Neural-network predictions for known or invented materials:

According to ML-HSE06 with spin–orbit coupling, the junction between In0.4375Ga0.5625As0.3125P0.6875 and InAsP (75% P) grown on GaAs(001) (remark: this method failed a lab check) has a conduction-band edge of InAs0.25P0.75 above that of In0.4375Ga0.5625As0.3125P0.6875 of -0.29 eV.
According to ML-HSE06 with spin–orbit coupling, GaAs0.75P0.25/Al0.4375Ga0.5625As on GaAs(001) (remark: this method failed a lab check) has a conduction-band edge of Al0.4375Ga0.5625As above that of GaAs0.75P0.25 of 0.22 eV.
At the ML-HSE06 with spin–orbit coupling level, the junction between In0.5Al0.0625Ga0.4375As0.8125Sb0.1875 and In0.125Al0.75Ga0.125As0.5625Sb0.4375 grown on In0.625Al0.375As(001) (remark: this method failed a lab check) shows a conduction-band edge of In0.125Al0.75Ga0.125As0.5625Sb0.4375 above that of In0.5Al0.0625Ga0.4375As0.8125Sb0.1875 of 0.89 eV.
At the ML-HSE06 with spin–orbit coupling level, Al0.8125Ga0.1875As/AlAs0.9375Sb0.0625 on GaSb(001) (remark: this method failed a lab check) shows a conduction-band edge of AlAs0.9375Sb0.0625 above that of Al0.8125Ga0.1875As of 0.01 eV.
At the ML-HSE06 with spin–orbit coupling level, the junction between CdS and InGaP (68.75% In) grown on InP(001) (remark: this method failed a lab check) shows a conduction-band edge of In0.6875Ga0.3125P above that of CdS of 0.27 eV.
At the ML-HSE06 with spin–orbit coupling level, the junction between MgSSe (6.25% Se) and InGaAs (6.25% In) grown on InP(001) (remark: this method failed a lab check) shows a conduction-band edge of In0.0625Ga0.9375As above that of MgS0.9375Se0.0625 of -0.96 eV.
According to ML-HSE06 with spin–orbit coupling, the junction between InGaAs (93.75% In) and GaAsP (31.25% P) grown on Zn0.25Cd0.3125Mg0.4375S0.75Se0.25(001) (remark: this method failed a lab check) has a conduction-band edge of GaAs0.6875P0.3125 above that of In0.9375Ga0.0625As of 0.72 eV.
According to ML-HSE06 with spin–orbit coupling, Al0.125Ga0.875P0.5Sb0.5/Si0.25Ge0.65625Sn0.09375 on Ge(110) (remark: this method failed a lab check) has a conduction-band edge of Si0.25Ge0.65625Sn0.09375 above that of Al0.125Ga0.875P0.5Sb0.5 of -0.19 eV.
According to ML-HSE06 with spin–orbit coupling, the junction between InGaAs (37.5% In) and In0.25Ga0.75As0.25Sb0.75 grown on InP(001) (remark: this method failed a lab check) has a conduction-band edge of In0.25Ga0.75As0.25Sb0.75 above that of In0.375Ga0.625As of 0.50 eV.
According to ML-HSE06 with spin–orbit coupling, the junction between InGaP (75% In) and In0.5Al0.5As0.9375Sb0.0625 grown on InAs(001) (remark: this method failed a lab check) has a conduction-band edge of In0.5Al0.5As0.9375Sb0.0625 above that of In0.75Ga0.25P of 0.14 eV.
According to ML-HSE06 with spin–orbit coupling, the junction between In0.625Al0.375As0.875Sb0.125 and AlSb grown on Zn0.375Cd0.625Se(001) (remark: this method failed a lab check) has a conduction-band edge of AlSb above that of In0.625Al0.375As0.875Sb0.125 of 0.63 eV.
At the ML-HSE06 with spin–orbit coupling level, CdS0.75Se0.25/Cd0.125Mg0.875Se0.9375Te0.0625 on In0.4375Al0.5625As(001) (remark: this method failed a lab check) shows a conduction-band edge of Cd0.125Mg0.875Se0.9375Te0.0625 above that of CdS0.75Se0.25 of 1.04 eV.
At the ML-HSE06 with spin–orbit coupling level, the junction between InAlAs (50% In) and In0.25Al0.75As0.4375P0.5625 grown on GaP0.375Sb0.625(110) (remark: this method failed a lab check) shows a conduction-band edge of In0.25Al0.75As0.4375P0.5625 above that of In0.5Al0.5As of 0.09 eV.
At the ML-HSE06 with spin–orbit coupling level, the junction between In0.8125Al0.125Ga0.0625As and Ge grown on In0.625Al0.375As(001) (remark: this method failed a lab check) shows a conduction-band edge of Ge above that of In0.8125Al0.125Ga0.0625As of 0.07 eV.
According to ML-HSE06 with spin–orbit coupling, the junction between InGaAs (12.5% In) and In0.25Al0.75P0.625Sb0.375 grown on InP(001) (remark: this method failed a lab check) has a conduction-band edge of In0.25Al0.75P0.625Sb0.375 above that of In0.125Ga0.875As of 0.59 eV.
According to ML-HSE06 with spin–orbit coupling, the junction between In0.0625Al0.0625Ga0.875Sb and In0.875Al0.125As0.5Sb0.5 grown on In0.75Al0.25As(001) (remark: this method failed a lab check) has a conduction-band edge of In0.875Al0.125As0.5Sb0.5 above that of In0.0625Al0.0625Ga0.875Sb of -0.56 eV.